Properties predicted by machine learning:

amorphous zinc gallium tin oxide (Ga/(Zn+Ga+Sn) = 0.33, Sn/(Zn+Ga+Sn) = 0.12) / ML-r²SCAN+rVV10 (remark: a learned potential made the glass) / formation energy -1.7 eV atom⁻¹